Wherever a method is named below, the value is a machine-learned estimate of what it would give, not a calculation or measurement. Some random noise has been added.

The segregation energy (minimum dopant energy over interface sites minus its energy within the semiconductor) for the N_i defect at the boundary between SiGe(110) and a film of Pd2Si (remark: an idealized interface), according to ML-r2SCAN, is -1.0 eV.
Estimated defect-defect binding energy for substitutional Ru on the Ge site as a nearest neighbour of one Sc atom in an interstitial position in SiGe (F-43m) (remark: all defects neutral) (ML-HSE06): about 1.6 eV.
Entry for one Zn atom in place of a host Si atom at the buried interface of BaSi (relaxed from COD 2311051)-covered Si(001) (remark: an idealized interface): ML-r2SCAN dopant segregation energy = -2.0 eV.
For reference, the ML-r2SCAN dopant segregation energy (positive if the dopant prefers the semiconductor interior to every interface site) for an extra N atom between lattice sites at the interface that Ge(001) forms with HfGe2 (remark: an idealized interface) is about -2.8 eV.
At the ML-r2SCAN level, the interfacial work of separation (both surfaces relaxed, impurity retained by the one that binds it more strongly) for an interface holding 8.4e14 N atoms per square centimetre between Ni(111) and rock salt-type VN(110) (remark: not checked against measurements) is 2.36 J/m2.
Using ML-HSE06, we find that the neutral binding energy (referenced to the two isolated neutral defects, positive if pairing is favoured) for a complex of interstitial Pt and a single Cr interstitial at nearest-neighbour separation in SnO (P4/nmm) is about 0.86 eV.
ML-HSE06 | the vacancy-dopant cluster BiV in germanium with Zn at an interstitial site attached | trap binding energy (last interstitial only, all species neutral, positive if trapped) | 3.9 eV
For one Ni atom in an interstitial position attached to the vacancy-dopant cluster BeV in Si (remark: all defects neutral), ML-HSE06 gives the binding energy of the added interstitial as about 2.91 eV.
The ML-HSE06 prediction for the neutral binding energy (referenced to the two isolated neutral defects, positive if pairing is favoured) of an extra Li atom between lattice sites and a single S atom replacing Si in adjacent positions in the SiGe, ordered as zinc blende (the real alloy is random) lattice is 0.6 eV.
The ML-r2SCAN data give the relaxed work of separation (cost per unit area of detaching the film, with the impurity on the more favourable face) for Ag(001) on TaSi2(0001) (C40 structure) with an amount of S equivalent to 0.42 ML between them (remark: not checked against measurements) as 0.47 J/m².
Q: What is the ML-r2SCAN interface segregation energy for the Fe interstitial at the interface between ScGa and SiGe(110) (remark: an idealized interface)? A: about -2.5 eV.
Question: For an overlayer of Cu(111) on lithium niobate-type LiTaO3(10-10) with an amount of B equivalent to 0.38 ML at the buried interface (remark: not checked against measurements), what is the relaxed work of separation in ML-r2SCAN? Answer: 1.3 J/m².
Our ML-HSE06 estimate of the defect binding energy (pair and separate parts all uncharged, positive means bound) for the As_Hf substitutional defect next to a single Na interstitial in monoclinic HfO2 is about 2.26 eV.
We report the ML-r2SCAN segregation energy (final minus initial energy as the dopant leaves the semiconductor interior for the best interface site) for Te on a host lattice site at the boundary between Si(111) and a film of Y3Ge5 (remark: an idealized interface) as about -0.9 eV.
For the dopant segregation energy of an interface between CaGe (CrB type) and SiGe(001) containing a single Nb interstitial (remark: an idealized interface), ML-r2SCAN yields -0.45 eV.
Using ML-HSE06, we find that the pair stabilization energy (energy saved by combining two neutral defects into a neutral complex) for interstitial Hf in the first coordination shell of interstitial vanadium in germanium is 1.9 eV.
The ML-r2SCAN value of the relaxed work of separation (impurity left on the energetically preferred surface) for Rh(111) in contact with Sr2TiO4(001) (K2NiF4 structure) across an interface containing B impurities at 9.3e14 cm⁻² (remark: not checked against measurements) is 2.6 J/m².
In the case of substitutional Ag on the Zn site adjacent to substitutional Li on the Zn site in wurtzite ZnO (remark: all defects neutral), the binding energy from ML-HSE06 is about 0.4 eV.
